Machine-learning estimates, not calculations

When the first-neighbour pair formed by one Mn atom in an interstitial position and C at a site normally held by O in monoclinic Ga2O3 is calculated with ML-HSE06 (remark: shallow levels aren't counted), the +1/0 level relative to the VBM is 3.11 eV.
When interstitial Be and a vacant O site side by side in m-HfO2 is calculated with surrogate HSE06 (remark: shallow levels aren't counted), the 0/-1 ionization level above the VBM is 5.09 eV.
We ran ML-HSE06 on one Sn atom in place of a host Zr atom and the P_Zr substitutional defect on neighbouring sites in m-ZrO2 (remark: shallow levels aren't counted) and found that its -1/-3 ionization level above the VBM is 4.41 eV.
When Sc occupying one Al site immediately neighbouring one O atom in an interstitial position in sapphire (Al2O3) is calculated with surrogate HSE06 (remark: shallow levels aren't counted), the transition level above valence band (0/-2) is 4.1 eV.
We ran surrogate HSE06 on the nearest-neighbour pair of Si on the Ga sublattice and the I_N substitutional defect in wurtzite GaN (P63mc) (remark: shallow levels aren't counted) and found that its ε(+3/+1) − E_V is 2.22 eV.
When the 1NN complex of substitutional Na on the In site with the Ag-on-Zn substitution in InGaZnO4 (P2/m) (an ordered alloy) is calculated with estimated HSE06 (remark: shallow levels aren't counted), the ε(+1/0) referenced to the valence band edge is 0.32 eV.
We ran ML-estimated HSE06 on F occupying one As site with one Si atom in place of a host Ga atom as its nearest neighbour in zinc-blende GaAs (F-43m) (remark: shallow levels aren't counted) and found that its -1/-3 level, VBM-referenced is 1.34 eV.
We ran ML-predicted HSE06 on I on N's site next to Sc on Si's site in beta-Si3N4 (P63/m) (remark: shallow levels aren't counted) and found that its ε(+1/-1) referenced to the valence band edge is 4.09 eV.
We ran surrogate HSE06 on the S-on-C substitution directly beside Ag on the Si sublattice in 4H-SiC (remark: shallow levels aren't counted) and found that its transition level for +1/0 relative to the VBM is 0.72 eV.
When a complex of a beryllium interstitial and a Li_i interstitial in bixbyite Y2O3 is calculated with ML-HSE06 (remark: shallow levels aren't counted), the transition level above valence band (0/-1) is 5.47 eV.
We ran ML-estimated HSE06 on the Hf_Al-W_Al pair in wurtzite AlN (remark: shallow levels aren't counted) and found that its thermodynamic +2/+1 level above the valence band is 3.24 eV.
We ran ML-estimated HSE06 on Ge at a site normally held by Si next to interstitial Li in α-quartz SiO2 (remark: shallow levels aren't counted) and found that its energy of the +1/-1 transition above the valence band top is 5.45 eV.